At the ML-r2SCAN+rVV10 level, a NbN(100) contact to ML ZrSe<sub>2</sub> shows an unrelaxed W<sub>sep</sub> of 1.42 J/m2.
According to ML-DFT-r2SCAN, a Cr<sub>2</sub>PdTe<sub>4</sub>(0001) slab in Imma, no. 74 has an E<sub>ads</sub> of H<sub>2</sub>O (r2SCAN) of -0.48 eV.
At the ML-r2SCAN+U level, InCoO<sub>3</sub> in P6<sub>3</sub>/mmc, no. 194 (calculated at 300 K) shows an isotope-pure lattice thermal conductivity (LTC) of 39 W/mK.
At the ML-DFT-r2SCAN level, a dilute Ga impurity in rhenium (Re) in P6<sub>3</sub>/mmc, no. 194 shows an enthalpy of dissolution of the solute from its elemental form of 0.36 eV.
According to ML-DFT-r2SCAN, the (100) surface of HfZrTi2N in Pm has a workfunction of 3.77 eV.
At the ML-r2SCAN with hybrid band edges level, amorphous Si0.7Nb0.3O2.15 on Ga2AsSb (remark: a learned potential made the glass; this method failed a lab check) shows a CBO (Si<sub>0.7</sub>Nb<sub>0.3</sub>O<sub>2.15</sub> minus Ga<sub>2</sub>AsSb) of 2.03 eV.
According to ML-DFT-r2SCAN, crystalline Mo3Ni on amorphous ZrO2 (remark: a learned potential made the glass; this method failed a lab check) has an effective workfunction Φ<sub>eff</sub> of 4.01 eV.
According to ML-DFT-r2SCAN, a ScCo/Si(110) stack, with S segregated at the interface has an interface energy of -0.53 J/m2.
According to ML-r2SCAN+rVV10, dipotassium hexafluorostannate (K<sub>2</sub>SnF<sub>6</sub>) in P-3m1, no. 164 has a rigidity modulus of 19.0 GPa.
At the ML-r2SCAN+rVV10 with HSE06 band edges level, the Nd<sub>Ba</sub> defect in SnBa<sub>2</sub>S<sub>4</sub> in Ama2, no. 40 (defect formation energy minimized over growth conditions) (remark: further charges may be stable) shows an E<sub>form</sub> (E<sub>F</sub> at midgap) of 0.48 eV.
According to ML-DFT-r2SCAN, a Re<sub>2</sub>VW(111) slab in Fm-3m, no. 225 has a specific surface energy of 3.63 J/m2.
According to ML-DFT-r2SCAN, CdLaP<sub>4</sub>HO<sub>13</sub> in P-1, no. 2 has a K<sub>0</sub> of 60 GPa.